# Neural-network predictions for possibly hypothetical materials

1. Na2InCl5·H2O (space group Pnma), (100) surface: ML-DFT-r2SCAN surface energy σ 0.15 J/m^2